Q: What does ML-r2SCAN+rVV10 give for Si-Ca-O-N glass (cation ratio Si:Ca = 81:19, N/(N+O) = 0.44) (remark: a learned potential made the glass)?
A: The mass density (ρ) is 2.77 g/cm^3.

Task: estimate the ML-r2SCAN+rVV10 result for amorphous Sn46In45Ge9 oxide (remark: a learned potential made the glass).
Answer: mass density (ρ) 6.56 g/cm^3

Q: What does ML-r2SCAN+rVV10 give for Ge–As–S glass (49 at.% Ge, 27 at.% As and 24 at.% S) (remark: a learned potential made the glass)?
A: The mass density (ρ) is 4.45 g/cm^3.

Task: estimate the ML-r2SCAN meta-GGA result for non-crystalline Fe–Co–Sc (66 at.% Fe, 18 at.% Co and 16 at.% Sc) (remark: a learned potential made the glass).
Answer: mass density (ρ) 6.77 g/cm^3

Task: estimate the ML-r2SCAN meta-GGA result for non-crystalline Co–W (77 at.% Co and 23 at.% W) (remark: a learned potential made the glass).
Answer: mass density (ρ) 12.17 g/cm^3

Q: What does ML-r2SCAN meta-GGA give for amorphous Fe65W35 (remark: a learned potential made the glass)?
A: The mass density (ρ) is 12.63 g/cm^3.

Q: What does ML-r2SCAN meta-GGA give for Fe–B glass (51 at.% Fe and 49 at.% B) (remark: a learned potential made the glass)?
A: The mass density (ρ) is 6.62 g/cm^3.

Task: estimate the ML-r2SCAN meta-GGA result for Fe–Nb–Si glass (43 at.% Fe, 8 at.% Nb and 49 at.% Si) (remark: a learned potential made the glass).
Answer: mass density (ρ) 6.07 g/cm^3